Machine-learning estimates, not calculations

The first-neighbour pair formed by a single Na atom replacing Al and Zn occupying one Al site in wurtzite AlN was studied in surrogate HSE06, where its binding energy (positive if they attract) (Fermi level at mid-gap) equals -1.09 eV.
Mg substituting for Hf paired with the Te-on-O substitution at nearest-neighbour distance in HfO2 (Pca21) was studied in ML-predicted HSE06, where its binding energy (positive if they attract) (between neutral defects) equals 3.68 eV.
Substitutional yttrium on the gallium sublattice next to interstitial lithium in β-Ga2O3 was studied in estimated HSE06, where its binding energy at E_F = the host's own trapped hole's level equals 0.07 eV.
Within surrogate HSE06, a complex of copper in place of one molybdenum atom and oxygen substituting for sulfur in molybdenite (MoS2) (P63/mmc) is found to have a binding energy of the complex formed via Cu_Mo(0) + O_S(0) → Cu_Mo–O_S(0) of 0.26 eV.
P substituting for Zn beside a P atom occupying an O site in InGaZnO4 (P2/m) (an ordered alloy) was studied in estimated HSE06, where its complex binding energy, P_O(+1) + P_Zn(+3) → P_O–P_Zn(+4) equals 0 eV.
The Cu_i-Na_i complex in diamond cubic Si (Fd-3m) was studied in ML-predicted HSE06, where its binding energy (attraction positive) for Cu_i(0) + Na_i(+1) + e⁻ → Cu_i–Na_i(0) equals 0.37 eV.
The first-neighbour pair formed by an empty Ga lattice site and substitutional Y on the Ga site in zinc-blende GaAs was studied in ML-predicted HSE06, where its E_B (neutral) equals 0.38 eV.
Within ML-predicted HSE06, a nearest-neighbor pair of a Li_i interstitial and a Cr atom at an interstitial site in diamond is found to have a binding energy associated with Cr_i(+2) + Li_i(+1) → Cr_i–Li_i(+3) of -1.05 eV.
Ca at a site normally held by Al immediately neighbouring the Cl interstitial in alpha-Al2O3 (R-3c) was studied in estimated HSE06, where its binding energy (positive if they attract) (Ca_Al(-1) + Cl_i(0) → Ca_Al–Cl_i(-1)) equals 0.61 eV.
The nearest-neighbour pair of Sr at a site normally held by B and Sn occupying one B site in zinc-blende BAs was studied in ML-predicted HSE06, where its pair binding energy at total charge 0 equals 0.28 eV.
Within ML-predicted HSE06, the nearest-neighbour configuration of a single O vacancy and a single Mg atom replacing Hf in hafnon, HfSiO4 is found to have a binding energy evaluated at the conduction band's bottom of -2.16 eV.
Ge on Si's site next to Te on O's site in α-quartz SiO2 was studied in ML-predicted HSE06, where its complex binding energy for total charge -2 equals 1.33 eV.
Be on La's site next to interstitial H in rhombohedral LaAlO3 was studied in ML-HSE06, where its binding energy associated with Be_La(+1) + H_i(+1) → Be_La–H_i(+2) equals 1.15 eV.
Within estimated HSE06, Zn at a Ge site beside substitutional Sn on the Ge sublattice in germanium is found to have a fixed-charge binding energy (q = -2) of -0.08 eV.
A complex of a Mg atom occupying a Ge site and an extra, interstitial Fe atom in rutile GeO2 (P42/mnm) was studied in surrogate HSE06, where its binding energy of the -1 complex equals 1.39 eV.
Li on Ga's site next to N on Ga's site in wurtzite GaN (P63mc) was studied in ML-HSE06, where its energy lowering upon pairing, Li_Ga(0) + N_Ga(+2) → Li_Ga–N_Ga(+2) equals 1.62 eV.
Al replacing a C atom paired with Te substituting for C in 4H-SiC was studied in estimated HSE06, where its E_B (neutral) equals 1.67 eV.
The first-neighbour pair formed by an empty N lattice site and an extra Co atom between lattice sites in hexagonal BN was studied in ML-HSE06, where its binding energy of the neutral pair equals 3.87 eV.
Within estimated HSE06, the F interstitial next to Zn at a site normally held by W in 2H-WSe2 is found to have a pair binding energy (Zn_W(0) + F_i(-1) → Zn_W–F_i(-1)) of 0.4 eV.
Interstitial K beside substitutional La on the Hf sublattice in Hf0.5Zr0.5O2 in hafnia's polar orthorhombic form, with Hf and Zr in alternate (001) planes was studied in ML-HSE06, where its complex binding energy, La_Hf(0) + K_i(+1) → La_Hf–K_i(+1) equals 0.16 eV.
Within ML-predicted HSE06, lithium in place of one silicon atom next to interstitial hydrogen in beta-Si3N4 (P63/m) is found to have an energy lowering upon pairing, Li_Si(-1) + H_i(+1) → Li_Si–H_i(0) of 1.97 eV.
Sr on the Y sublattice and substitutional Sn on the Y site on neighbouring sites in cubic Y2O3 was studied in surrogate HSE06, where its complex binding energy for total charge +1 equals 0.43 eV.
Within surrogate HSE06, a complex of Cl in place of one O atom and Fe substituting for Sn in litharge-type SnO is found to have a binding energy (positive if they attract) (Cl_O(+1) + Fe_Sn(0) → Cl_O–Fe_Sn(+1)) of 0.14 eV.
Within surrogate DFT-HSE06, a pair made of a Cd substitutional on Zr and the vanadium interstitial in monoclinic ZrO₂ (P2₁/c) is found to have a pairing energy (isolated defects minus complex) for Cd_Zr²⁻ + vanadiumᵢ⁰ ⇌ (Cd_Zr-vanadiumᵢ)²⁻ of 0.51 eV.